According to ML-r2SCAN with HSE06 band edges, a B-on-N antisite defect in KBN$_{2}$H$_{6}$ [P2$_{1}$] (in the growth limit that most favours this defect) (remark: further charges may be stable) has a formation energy for E$_{F}$ in the middle of the band gap of 2.50 eV.
According to ML-r2SCAN+rVV10, bilayer HfGeTe$_{4}$ (remark: this method failed a lab check) has a work of separation of 0.345 J/m².
At the ML-RPBE level, the (010) surface of Tb2Rh5Ge4 [Fmmm] shows an E$_{ads}$ of CO (RPBE) of -1.42 eV.
At the ML-DFT-r2SCAN level, IrGe deposited on β-Ga$_{2}$O$_{3}$($\bar{2}$01) shows an interfacial energy γ of 1.41 J/m².
At the ML-DFT-r2SCAN level, copper containing dissolved indium at 500 kelvin shows an intergranular segregation free energy of -0.56 eV.
At the ML-r2SCAN with HSE06 band edges level, TiIr3 on Si(001), with segregated Ti (remark: this method failed a lab check) shows an n-type barrier height of 0.58 eV.
According to ML-r2SCAN+rVV10, amorphous Te56Ca44 oxynitride with 23% N (remark: a learned potential made the glass) has a mass density ρ$_{m}$ of 4.56 g cm⁻³.
According to ML-r2SCAN+U, the AsFeRhO$_{5}$(001) surface [Pbam] has an ionization potential of 5.62 eV.
According to ML-r2SCAN+rVV10, the Th$_{2}$ReGa$_{3}$(11$\bar{2}$2) surface [P6$_{3}$/mmc] has a surface formation energy of 1.58 J/m².
At the ML-DFT-r2SCAN level, the barium plumbate(012) surface [P$\bar{1}$] shows a surface formation energy of 0.56 J/m².
At the ML-r2SCAN+rVV10 level, Ge$_{6}$H$_{15}$F$_{4}$NTe [P$\bar{1}$] shows a hole eff. mass of 2.51 m0.
At the ML-r2SCAN+rVV10 level, La$_{4}$SnTe$_{3}$ [Pmmm] shows a ħω_p of 3.63 eV.
At the ML-r2SCAN+rVV10 with HSE06 band edges level, I41/a HfGeO4(103) on R-3m Ba3Nb2O8(0001) shows a VBO (film − the substrate) of 0.31 eV.
According to ML-DFT-r2SCAN, the (010) surface of Gd3ScSb12O36 [Cm] has a surface formation energy of 1.36 J/m².
At the ML-r2SCAN and r2SCAN+rVV10 level, As2Te3 [P63/mmc] shows a high-frequency relative permittivity of 31.7.
At the ML-r2SCAN+rVV10 level, HgSnSbAs [Cc] (remark: without LO-TO splitting) shows a highest-frequency Γ mode without LO–TO splitting of 219 1/cm.
At the ML-r2SCAN+rVV10 level, AgRhIn4 [Cmcm] shows a shear modulus μ of 29.2 GPa.
According to ML-r2SCAN+U+rVV10, the C$_{4}$H$_{6}$Hf$_{2}$F$_{6}$(010) surface [P2$_{1}$/c] (from the bulk band edges) has an ionization potential of 6.92 eV.
According to an ML model of the study of a defect (r2SCAN, against HSE06's band edges), H in an interstitial position in Ba$_{3}$La$_{2}$O$_{6}$ [I4/mmm] (remark: further charges may be stable) has an E$_{form}$ (mid-gap Fermi level, growth conditions favoring the defect) of 0.23 eV.
According to ML-r2SCAN+rVV10 with HSE06 band edges, an Ir(100) contact to 1L-ZrS$_{2}$ (remark: this method failed a lab check) has an n-type barrier height of 0.75 eV.
According to ML-DFT-r2SCAN, Hf$_{6}$Mg$_{8}$Fe$_{8}$Si$_{7}$ [Pm$\bar{3}$n] (remark: without LO-TO splitting) has a highest-frequency Γ mode without LO–TO splitting of 387 1/cm.
At the ML-DFT-r2SCAN level, Ta and Tm on each other's sites in TmTaAu [P63/mmc] (charge: 0) shows an E$_{f}$ (close antisite pair) of 1.82 eV.
According to ML-r2SCAN+rVV10 with HSE06 band edges, a film of Ta(110) on MgCO$_{3}$(10$\bar{1}$4) (calcite type) has an n-type barrier height of 2.25 eV.
According to ML-r2SCAN+rVV10, the cubic CdTe(110)/TiO$_{2}$(112) [I4$_{1}$/amd] interface (remark: this method failed a lab check) has a work of separation of 0.27 J/m².